Predictions of a model fitted to DFT for known or invented materials (not calculations).

Zr2NiPdCu2Ga2 in P-4m2, #115 was studied in ML-DFT-r2SCAN, where its width of the energy range where the principal components of Re ε differ in sign equals 0.000 eV.
La2Pd4AuP3 in P-4m2, #115 was studied in ML-DFT-r2SCAN, where its width of the energy range where the principal components of Re ε differ in sign equals 0.000 eV.
Within ML-DFT-r2SCAN, NbVCGa in P63mc is found to have a width of the energy range where the principal components of Re ε differ in sign of 0.000 eV.
Within ML-DFT-r2SCAN, LaV2GaGe in P4/nmm, #129 is found to have a width of the energy range where the principal components of Re ε differ in sign of 0.000 eV.
Li3Rh2 in P63/mmc, #194 was studied in ML-DFT-r2SCAN, where its width of the energy range where the principal components of Re ε differ in sign equals 0.787 eV.
Within ML-DFT-r2SCAN, MgPdAl2 in Pnma, #62 is found to have a width of the energy range where the principal components of Re ε differ in sign of 0.000 eV.
Within ML-DFT-r2SCAN, ZrAl2 (zirconium dialuminide) in P63/mmc, #194 is found to have a width of the energy range where the principal components of Re ε differ in sign of 0.000 eV.
Within ML-DFT-r2SCAN, Y4Mg6Zn11Cu4Au12 in P21, #4 is found to have a width of the energy range where the principal components of Re ε differ in sign of 0.000 eV.
Ca3Au2As4 in C2/m was studied in ML-r2SCAN+rVV10, where its width of the energy range where the principal components of Re ε differ in sign equals 0.001 eV.
Zr2Zn2Bi in Immm was studied in ML-DFT-r2SCAN, where its width of the energy range where the principal components of Re ε differ in sign equals 0.000 eV.
Pd5Pt in Cmmm was studied in ML-DFT-r2SCAN, where its width of the energy range where the principal components of Re ε differ in sign equals 0.000 eV.
Within ML-DFT-r2SCAN, YCo3W2 in P6/mmm, #191 is found to have a width of the energy range where the principal components of Re ε differ in sign of 0.000 eV.
Ni2PdLiSe2 in P4mm, #99 was studied in ML-DFT-r2SCAN, where its width of the energy range where the principal components of Re ε differ in sign equals 0.000 eV.
Within ML-DFT-r2SCAN, HfRu2Zn3 in P6/mmm, #191 is found to have a width of the energy range where the principal components of Re ε differ in sign of 0.000 eV.
Sr3Sb3Pd2 in Pmm2, #25 was studied in ML-r2SCAN+rVV10, where its width of the energy range where the principal components of Re ε differ in sign equals 0.017 eV.
Sc2AgAs in Cmcm was studied in ML-DFT-r2SCAN, where its width of the energy range where the principal components of Re ε differ in sign equals 0.001 eV.
Ta2TiSi6 in C222, #21 was studied in ML-DFT-r2SCAN, where its width of the energy range where the principal components of Re ε differ in sign equals 0.000 eV.
NiAlB in P3m1 was studied in ML-DFT-r2SCAN, where its width of the energy range where the principal components of Re ε differ in sign equals 0.000 eV.
La3NiOs2 in P4/mmm was studied in ML-DFT-r2SCAN, where its width of the energy range where the principal components of Re ε differ in sign equals 0.000 eV.
LaTiNbCu4Pt3 in P3m1, #156 was studied in ML-DFT-r2SCAN, where its width of the energy range where the principal components of Re ε differ in sign equals 0.000 eV.
Within ML-DFT-r2SCAN, Zn18SnSbAu4 in P4/mmm, #123 is found to have a width of the energy range where the principal components of Re ε differ in sign of 0.000 eV.
Within ML-r2SCAN+rVV10, BaPtIn in P-6m2, #187 is found to have a width of the energy range where the principal components of Re ε differ in sign of 0.000 eV.
Ca3Ir2Si3 in Cmcm, #63 was studied in ML-DFT-r2SCAN, where its width of the energy range where the principal components of Re ε differ in sign equals 0.000 eV.
Within ML-DFT-r2SCAN, Ca6Au5Si in Cmmm, #65 is found to have a width of the energy range where the principal components of Re ε differ in sign of 0.000 eV.
Within ML-DFT-r2SCAN, NiPd2 in Cmcm, #63 is found to have a width of the energy range where the principal components of Re ε differ in sign of 0.000 eV.
Sc3Mg4Co2Ga2 in P-3m1 was studied in ML-DFT-r2SCAN, where its width of the energy range where the principal components of Re ε differ in sign equals 0.000 eV.
Within ML-DFT-r2SCAN, Ca6Pt2O in P21/c, #14 is found to have a width of the energy range where the principal components of Re ε differ in sign of 0.000 eV.
Within ML-DFT-r2SCAN, Ba2AsP3Pd4 in P-3m1 is found to have a width of the energy range where the principal components of Re ε differ in sign of 0.001 eV.
DyCu9Ge2BiSb2 in Immm, #71 was studied in ML-DFT-r2SCAN, where its width of the energy range where the principal components of Re ε differ in sign equals 0.000 eV.
Ba3ZnSnAu2 in P42/mcm, #132 was studied in ML-DFT-r2SCAN, where its width of the energy range where the principal components of Re ε differ in sign equals 0.000 eV.
Within ML-DFT-r2SCAN, TiRhPt2 in I-4m2, #119 is found to have a width of the energy range where the principal components of Re ε differ in sign of 0.000 eV.
Within ML-DFT-r2SCAN, Gd2ErBe12Al6Ag18 in R32, #155 is found to have a width of the energy range where the principal components of Re ε differ in sign of 0.000 eV.